At the ML-r²SCAN+rVV10 level, bilayer TlO(OH) (remark: this method failed a lab check) shows a work of separation of 0.604 J/m². At the ML-r²SCAN+rVV10 level, 2L-PtTeCl (remark: this method failed a lab check) shows a work of separation of 0.337 J/m². At the ML-r²SCAN+rVV10 level, 2L-PtTeSe (remark: this method failed a lab check) shows a work of separation of 0.387 J/m². According to ML-r²SCAN+rVV10, bilayer GeSe2 (remark: this method failed a lab check) has a work of separation of 0.262 J/m². At the ML-r²SCAN+rVV10 level, 2L-CrPO₃ (remark: this method failed a lab check) shows a work of separation of 0.328 J/m². At the ML-r²SCAN+rVV10 level, 2L-Zr₂AsBr₂ (remark: this method failed a lab check) shows a work of separation of 0.272 J/m². According to ML-r²SCAN+rVV10, bilayer Lu3TeI7 (remark: this method failed a lab check) has a work of separation of 0.201 J/m². According to ML-r²SCAN+rVV10, bilayer CrO2H2 (remark: this method failed a lab check) has a work of separation of 0.701 J/m². According to ML-r²SCAN+rVV10, 2L-FeGeSe₃ (remark: this method failed a lab check) has a work of separation of 0.283 J/m². At the ML-r²SCAN+rVV10 level, 2L-TiGeSe₃ (remark: this method failed a lab check) shows a work of separation of 0.314 J/m². According to ML-r²SCAN+rVV10, bilayer LuI(SH)₂ (space group 62) (remark: this method failed a lab check) has a work of separation of 0.366 J/m². At the ML-r²SCAN+rVV10 level, bilayer AlGeTe3 (remark: this method failed a lab check) shows a work of separation of 0.249 J/m². At the ML-r²SCAN+rVV10 level, 2L-Sb₂Se₃ (remark: this method failed a lab check) shows a work of separation of 0.302 J/m². At the ML-r²SCAN+rVV10 level, 2L-PdS (remark: this method failed a lab check) shows a work of separation of 0.496 J/m². According to ML-r²SCAN+rVV10, 2L-ReO₃F (remark: this method failed a lab check) has a work of separation of 0.289 J/m². According to ML-r²SCAN+rVV10, 2L-ZrTeS (remark: this method failed a lab check) has a work of separation of 0.283 J/m². At the ML-r²SCAN+rVV10 level, bilayer PtI2 (remark: this method failed a lab check) shows a work of separation of 0.313 J/m². At the ML-r²SCAN+rVV10 level, 2L-BiPSe₃ (remark: this method failed a lab check) shows a work of separation of 0.273 J/m². At the ML-r²SCAN+rVV10 level, bilayer LiAlP2Se6 (remark: this method failed a lab check) shows a work of separation of 0.239 J/m². According to ML-r²SCAN+rVV10, 2L-Ta₂NiS₆ (remark: this method failed a lab check) has a work of separation of 0.328 J/m². According to ML-r²SCAN+rVV10, 2L-PbBi₂F₄ (remark: this method failed a lab check) has a work of separation of 0.348 J/m². According to ML-r²SCAN+rVV10, bilayer HfNBr (group 59) (remark: this method failed a lab check) has a work of separation of 0.254 J/m². At the ML-r²SCAN+rVV10 level, 2L-TaTe₄I (remark: this method failed a lab check) shows a work of separation of 0.289 J/m². At the ML-r²SCAN+rVV10 level, 2L-V₂PtSe₇ (remark: this method failed a lab check) shows a work of separation of 0.343 J/m².